Learned estimates of DFT results for possibly hypothetical materials (not calculations):

With ML-r²SCAN+rVV10, we obtain for Hf3GeAs2 (space group Immm) a ΔH_f of -1.04 eV per atom.

Calculations on Cd5TeSe4(10-10) surface (space group P3m1) with ML-r²SCAN+rVV10 yield a surface energy per unit area of 0.39 J/m².

With ML-r²SCAN+rVV10 with HSE06 band edges, we obtain for the CuPd(110)–La2SiO5(−101) interface a Schottky barrier Φ_n of 3.20 eV.

Calculations on an InGaP (In content 93.75%)/CdS heterostructure, coherently strained to (110)-oriented InP with ML-HSE06 + spin-orbit coupling (remark: this method failed a lab check) yield a conduction band offset of CdS with respect to In0.9375Ga0.0625P of -0.18 eV.

With ML-r²SCAN with hybrid band edges, we obtain for the a-Zr0.6Sn0.4O2/SiGe interface (remark: a learned potential made the glass; this method failed a lab check) an electron injection barrier of 0.55 eV.

With ML-r²SCAN+rVV10 with HSE06 band edges, we obtain for cubic Xe(100) grown on orthorhombic Na3AgO2(110) a valence band offset of Xe with respect to Na3AgO2 of -5.03 eV.

With ML-HSE06 hybrid DFT, we obtain for V2TcO5 (space group C2/c) an estimated band gap of 1.41 eV.

With an ML model of a learned potential, we obtain for amorphous As16Ge9Se58S17 a mass density (ρ) of 3.76 g/cm^3.